Estimated by a model fitted to DFT

[estimated HSE] hafnon (hafnium silicate), Si_O–Fe_Hf complex (remark: shallow levels aren't counted): (4−/3−) charge transition level above the VBM = 5.39 eV
[surrogate HSE] c-indium oxide, As_O–Al_In complex: complex binding energy (positive if bound) for Al_In^0 + As_O^5+ → (Al_In–As_O)^5+ = 1.22 eV